Machine-learning estimates, not calculations

Q: What does ML-estimated r2SCAN+rVV10 give for hexagonal LaCu2(10-11) on bct In(101)?
A: The work of separation is 1.91 J/m².

Task: estimate the ML-estimated r2SCAN+rVV10 result for hexagonal VP(10-10) on monoclinic LaNbO4(110) (remark: this method failed a lab check: work of separation).
Answer: work of separation 0.49 J/m²

Task: estimate the ML-estimated r2SCAN+rVV10 result for cubic LaRu2(111) on CsCl-type HoRh(111).
Answer: work of separation 3.09 J/m²

Q: What does ML-estimated r2SCAN+rVV10 give for cubic CdTe(110) on tetragonal BAsO4(100)?
A: The work of separation is 0.4 J/m².

Q: What does ML-estimated r2SCAN+rVV10 give for monoclinic TaSb2(001) on hexagonal ZnO(11-20) (remark: this method failed a lab check: work of separation)?
A: The work of separation is 1.97 J/m².

Task: estimate the ML-estimated r2SCAN+rVV10 result for C2/m MgV2O6(001) on P42/mnm ZnF2(100).
Answer: work of separation 0.82 J/m²

Q: What does ML-estimated r2SCAN+rVV10 give for eulytine-type Bi4Ge3O12(100) on sillenite-type Bi12GeO20(100)?
A: The work of separation is 1.04 J/m².

Task: estimate the ML-estimated r2SCAN+rVV10 result for CsCl-type VTc(110) on cubic CoGa(110).
Answer: work of separation 4.33 J/m²

Q: What does ML-estimated r2SCAN+rVV10 give for cubic V3Ge(111) on orthorhombic SrZnO2(001) (remark: this method failed a lab check: work of separation)?
A: The work of separation is 2.53 J/m².

Q: What does ML-estimated r2SCAN+rVV10 give for R-3m Sb2Te3(0001) on P312 SrGeTeO6(11-22)?
A: The work of separation is 0.36 J/m².

Q: What does ML-estimated r2SCAN+rVV10 give for cubic LaCd(100) on SnSe(010) [Cmcm] (remark: this method failed a lab check: work of separation)?
A: The work of separation is 1.53 J/m².

Task: estimate the ML-estimated r2SCAN+rVV10 result for B2 NdCd(110) on monoclinic MoO2(10-1).
Answer: work of separation 2.53 J/m²

Task: estimate the ML-estimated r2SCAN+rVV10 result for P4/mbm V3B2(100) on C2/m Ga2O3(100) (remark: this method failed a lab check: work of separation).
Answer: work of separation 2.74 J/m²

Q: What does ML-estimated r2SCAN+rVV10 give for Ru(0001) on TaSi2(11−21) (C40 structure) (remark: this method has passed no lab check, and failed one on pairs that react)?
A: The work of separation is 5.17 J/m².

Task: estimate the ML-estimated r2SCAN+rVV10 result for orthorhombic SrH2(100) on rhombohedral RbHoS2(0001).
Answer: work of separation 0.19 J/m²

Q: What does ML-estimated r2SCAN+rVV10 give for P63/mmc RhTe(10-10) on P-3m1 Ba5Nb4O15(0001) (remark: this method failed a lab check: work of separation)?
A: The work of separation is 0.35 J/m².